Estimated by a model fitted to DFT

Task: estimate the estimated HSE06 result for La_Hf–Mo_Hf in ferroelectric orthorhombic HfO2.
Answer: binding energy ((La_Hf–Mo_Hf)[−7] formed from La_Hf[−1] + Mo_Hf[−6], positive means attraction) -0.39 eV

Task: estimate the ML-HSE06 result for As_Ga–Ge_Ga in β-Ga2O3 (C2/m).
Answer: binding energy (Fermi level at the host's own trapped hole's level, positive means attraction) -0.66 eV

Task: estimate the estimated HSE06 result for Se on Ge's site next to interstitial Co in zinc-blende SiGe (F-43m) (an ordered alloy).
Answer: binding energy (neutral defects, positive means attraction) 0.61 eV

Q: What does surrogate HSE06 give for Mg_Al–Na_i in alpha-Al2O3?
A: The binding energy ((Mg_Al–Na_i)[0] formed from Mg_Al[−1] + Na_i[+1], positive means attraction) is 0.6 eV.